Estimated by a model fitted to DFT

[ML-predicted HSE06 hybrid DFT] ferroelectric orthorhombic hafnium dioxide, Zr_Hf–Cr_i (remark: shallow levels aren't counted): (2+/+) thermodynamic transition level below the conduction band edge = 3.07 eV
[ML-HSE06 hybrid DFT] cubic yttrium(III) oxide (Ia-3), Ge_Y–P_Y (remark: shallow levels aren't counted): (3-/4-) thermodynamic transition level below the conduction band edge = 0.08 eV
[ML-estimated HSE06 hybrid DFT] alpha-quartz germanium oxide, S_O–Ta_Ge: association energy (S_O^{••} + Ta_Ge^{•} -> (S_O–Ta_Ge)^{•••}, positive means attraction) = -0.9 eV
[estimated HSE06 hybrid DFT] diamond cubic Si (Fd-3m), Au on Si's site next to interstitial Cl (remark: shallow levels aren't counted): (0/-) thermodynamic transition level above the valence band edge = 0.88 eV